Task: estimate the ML-r²SCAN result for TaCu24Sb3As20 (space group Immm).
Answer: G-modulus 33.6 GPa